MgSrS2 [C2/m, #12], Sr_S by ML-HSE06 (remark: further charges may be stable) -> trap level Et − Ev (+/0) 3.26 eV
CaMnSiS4 [Cmcm, #63], V_S by ML-HSE06 (remark: further charges may be stable) -> trap level Et − Ev (+/0) 1.27 eV
BaBi2S4 [R-3m, #166], vanadium substitutional on bismuth by ML-r²SCAN+rVV10 with HSE06 band edges (remark: further charges may be stable) -> trap level Et − Ev (+/0) 0.76 eV
CaHfO3 [I4/mcm, #140], Se_O by ML-r²SCAN with HSE06 band edges (remark: further charges may be stable) -> trap level Et − Ev (+/0) 1.54 eV
MgHgGe2Sb4 [I-4, #82], Ge_Mg by ML-r²SCAN with HSE06 band edges (remark: further charges may be stable) -> trap level Et − Ev (+/0) 0.33 eV
Ca3C3S [Cm, #8], Li_i by ML-HSE06 (remark: further charges may be stable) -> trap level Et − Ev (+/0) 1.89 eV
double perovskite Cs2NaErCl6, Zr_Er by ML-DD-RSH-CAM (remark: further charges may be stable; 4f levels left out) -> trap level Et − Ev (+/0) 5.36 eV
lithiowodginite (LiTa3O8), N_O by ML-r²SCAN with HSE06 band edges (remark: further charges may be stable) -> trap level Et − Ev (+/0) 1.70 eV
AlGa2N3 [Cmc2_1, #36], Si_Ga by ML-HSE06 (remark: further charges may be stable) -> trap level Et − Ev (+/0) 4.01 eV
In3AlO6 [R-3, #148], Cl_O by ML-r²SCAN with HSE06 band edges (remark: further charges may be stable) -> trap level Et − Ev (+/0) 3.33 eV
GeSi7 [P-43m, #215], V_Ge by ML-HSE06 (remark: further charges may be stable) -> trap level Et − Ev (+/0) 0.20 eV
MgSe2O5 [Pbcn, #60], Cl_O by ML-r²SCAN with HSE06 band edges (remark: further charges may be stable) -> trap level Et − Ev (+/0) 2.34 eV
Rb2ZnH4 [Pnma, #62], Ca_Rb by ML-HSE06 (remark: further charges may be stable) -> trap level Et − Ev (+/0) 4.57 eV
Sr3Ca3Zr6Br3N11 [P-1, #2], Se_N by ML-r²SCAN with HSE06 band edges (remark: further charges may be stable) -> trap level Et − Ev (+/0) 2.05 eV
Ba2In2O5 [I422], Y on Ba's site by ML-r²SCAN with HSE06 band edges (remark: further charges may be stable) -> trap level Et − Ev (+/0) 2.31 eV
CaAu2O4 [I4_1/a, #88], Eu_Ca by ML-HSE06 (remark: further charges may be stable) -> trap level Et − Ev (+/0) 1.88 eV